{"formula": "P/Li-doped SiO2 glass (7 cation % P and 6 cation % Li)", "xc": "ML-r²SCAN+rVV10", "remark": "a learned potential made the glass", "Young's modulus [GPa]": 66}
{"formula": "(Si0.43Ti0.3Zr0.27)O2 glass", "xc": "ML-r²SCAN+rVV10", "remark": "a learned potential made the glass", "Young's modulus [GPa]": 87}